Estimates, from a fitted model

Columns: ML-estimated transverse sound speed [km·s⁻¹]; ML-estimated formation enthalpy [eV per atom]
Tb2GdC2: 2.3 -0.50
Yb3Ni: 1.3 -0.22
SiC0.9661N0.0508B0.015: 7.3 -0.33
Mg4V2S9: 3.1 -1.2
VGeTe3 (R-3): 1.7 -0.34
Ba0.42Ni4Sb10.44Sn1.56: 2.4 -0.24
SI4: 1.1 0.08
Ge4Ni: 2.6 -0.11
NaLi2CuO2: 3.2 -1.6
NaIn2AgS4: 2.0 -0.79
HoInO3: 3.0 -2.9
HoSc2Si2 (I4/mmm): 3.8 -0.9
CrIn5: 1.8 0.01
YSbO: 2.4 -2.4
Cd2SO4: 1.9 -1.5
CaTiCu3P3: 3.2 -0.71
V2MnC: 4.2 -0.38
Bi2Se2.91Te0.09: 1.6 -0.28
Ca2CdSbP: 2.6 -0.9
EuCu4P2: 2.4 -0.53
BaH4SeO6: 1.9 -1.5
ZnC: 3.5 0.25
ZnSiSb2 (I-42d): 2.5 -0.06
CdGa4Sb4Se: 2.3 -0.29